HfGa₂Co₂Cu₁₆Ir (Ama2) was studied in ML-r2SCAN meta-GGA, where its C12 equals 122 GPa.

Hg5Zn7S12 (C2) was studied in ML-r2SCAN meta-GGA, where its C12 equals 53 GPa.